Estimated by a model fitted to DFT

## α-gallium nitride, substitutional Na impurity at the Ga site adjacent to a substitutional F impurity at the N site (Na_Ga–F_N)
ML-HSE06 results
E_b (positive if bound) for neutral defects: 6.68 eV

## alpha-quartz silica, substitutional Te impurity at the O site adjacent to a substitutional Ga impurity at the Si site (Te_O–Ga_Si)
ML-estimated HSE06 results
E_b (positive if bound) for neutral defects: 2.79 eV

## m-hafnium oxide, substitutional Zr impurity at the Hf site adjacent to a substitutional Nb impurity at the Hf site (Zr_Hf–Nb_Hf)
surrogate HSE06 results
E_b (positive if bound) for (Nb_Hf-Zr_Hf)⁻ formed from Nb_Hf⁻ + Zr_Hf⁰: 0.02 eV

## carbon (C) (Fd3̄m), N interstitial adjacent to the H interstitial (Nᵢ–Hᵢ)
estimated HSE06 results
E_b (positive if bound) for (Hᵢ-Nᵢ)⁺ formed from Hᵢ⁺ + Nᵢ⁰: 2.8 eV

## 4H-silicon carbide, Cu interstitial adjacent to a substitutional Co impurity at the Si site (Cuᵢ–Co_Si)
estimated HSE06 results
remark: shallow levels aren't counted
ε(+/2+) − E_v: 0.07 eV

## ordered crystalline IGZO (P2/m), Nb interstitial migration, q = +5
ML-estimated r2SCAN results
migration barrier: 1.64 eV

## bixbyite In2O3 (Ia-3), O on In's site next to interstitial O
surrogate HSE06 results
remark: shallow levels aren't counted
ε(-/0) − E_v: 1.91 eV

## beta-gallium oxide, K interstitial adjacent to a substitutional Zn impurity at the Ga site (Kᵢ–Zn_Ga)
ML-predicted HSE06 results
remark: shallow levels aren't counted
ε(0/+) − E_v: 0.58 eV

## rocksalt magnesium oxide, substitutional As impurity at the O site adjacent to a substitutional As impurity at the Mg site (As_O–As_Mg)
ML-predicted HSE06 results
E_b (positive if bound) for E_F = E_v + E_g/2: 2.1 eV

## θ-alumina (C2/m), F interstitial adjacent to a substitutional Zr impurity at the Al site (Fᵢ–Zr_Al)
ML-HSE06 results
E_b (positive if bound) for (Zr_Al-Fᵢ)²⁻ formed from Zr_Al⁻ + Fᵢ⁻: 0.37 eV

## ordered Hf₀.₅Zr₀.₅O₂ (Pc), O self-interstitial adjacent to a substitutional Ga impurity at the Hf site (Oᵢ–Ga_Hf), an ordered alloy
ML-HSE06 results
E_b (positive if bound) for (Ga_Hf-Oᵢ)⁺ formed from Ga_Hf⁻ + Oᵢ²⁺: 1.15 eV

## wurtzite AlN (P63mc), interstitial Cr next to interstitial H
surrogate HSE06 results
E_b (positive if bound) for neutral defects: 2.87 eV

## Cu2O (Pn-3m), B migration by the interstitial mechanism, cuprite, charge +1
surrogate r2SCAN results
migration barrier: 0.8 eV

## InP (F-43m), Nb migration by the interstitial mechanism, zinc-blende, charge +3
ML-estimated HSE06 results
migration barrier: 1.69 eV

## monoclinic zirconia (P2₁/c), Cl interstitial adjacent to a substitutional B impurity at the Zr site (Clᵢ–B_Zr)
ML-HSE06 results
remark: shallow levels aren't counted
E_c − ε(2-/-): 1.33 eV

## cubic scandium oxide, substitutional Sn impurity at the Sc site adjacent to a substitutional Ga impurity at the O site (Sn_Sc–Ga_O)
surrogate HSE06 results
E_b (positive if bound) for neutral defects: 2.78 eV